Q: What does ML-DFT (r2SCAN) give for Ba1 Ca1 Cu1 Sb2 Se7 [Pmm2, #25]?
A: The root-mean-square Fermi velocity is 3.5 ×10⁵ m/s.

Task: estimate the ML-DFT (r2SCAN) result for Ca3 Cu23 La3 Sb1 [R3m, #160].
Answer: root-mean-square Fermi velocity 3.2 ×10⁵ m/s

Task: estimate the ML-DFT (r2SCAN) result for Ir5 Li1 Sn1 [P4/mmm, #123].
Answer: root-mean-square Fermi velocity 4.0 ×10⁵ m/s

Task: estimate the ML-DFT (r2SCAN) result for ScCuAs2 [I4/mmm].
Answer: root-mean-square Fermi velocity 9 ×10⁵ m/s